Surrogate-model predictions

We ran surrogate HSE06 on a nearest-neighbor K_i–Mn_i pair in A-lanthanum(III) oxide (remark: shallow levels aren't counted) and found that its transition level above valence band (+2/+1) is 3.38 eV.

We ran ML-HSE06 on interstitial Cu next to interstitial F in diamond cubic Si in Fd-3m and found that its binding energy (positive if they attract) (Cu_i(+1) + F_i(-1) → Cu_i–F_i(0)) is 0.86 eV.

We ran ML-predicted HSE06 on a nearest-neighbor As_N–Ti_Ga pair in wurtzite gallium mononitride and found that its binding energy (positive if they attract) (As_N(0) + Ti_Ga(+1) → As_N–Ti_Ga(+1)) is 0.18 eV.

We ran surrogate HSE06 on a nearest-neighbor Sc_Cu–Sn_Cu pair in Cu2O (dicopper oxide) in Pn-3m and found that its binding energy (positive if they attract) (Sc_Cu(+2) + Sn_Cu(+1) → Sc_Cu–Sn_Cu(+3)) is -0.86 eV.

We ran ML-estimated HSE06 on a nearest-neighbor Cu_Si–Sn_Hf pair in zircon-type hafnium(IV) silicate (remark: shallow levels aren't counted) and found that its transition level above valence band (+1/0) is 0.48 eV.

When Br on O's site next to interstitial vanadium (V, which isn't a vacancy) in bixbyite In2O3 in Ia-3 is calculated with ML-estimated HSE06, the binding energy (positive if they attract) (Fermi level at mid-gap) is -1.02 eV.

When a nearest-neighbor Ge_Si–Be_i pair in 4H-carborundum is calculated with estimated HSE06, the binding energy (positive if they attract) (Fermi level at mid-gap) is 0.14 eV.

We ran ML-r2SCAN on interstitial He diffusion in InP (indium monophosphide) in F-43m (zinc-blende, charge state 0) and found that its migration barrier is 0.78 eV.

When a nearest-neighbor Ge_Ga–Zn_Ga pair in ZB gallium monoarsenide is calculated with estimated HSE06, the binding energy (positive if they attract) (between neutral defects) is 1.64 eV.

We ran estimated HSE06 on interstitial F next to interstitial Fe in monoclinic ZrO2 in P21/c and found that its binding energy (positive if they attract) (Fermi level at the conduction band's bottom) is 0.1 eV.

When Au on C's site next to interstitial Mn in C in Fd-3m is calculated with ML-predicted HSE06, the binding energy (positive if they attract) (Fermi level at mid-gap) is 4.68 eV.

When V_O-mediated P_O diffusion in Al2O3 (aluminium oxide) in C2/m (θ-phase, charge state +1) is calculated with ML-estimated r2SCAN, the migration barrier is 2.7 eV.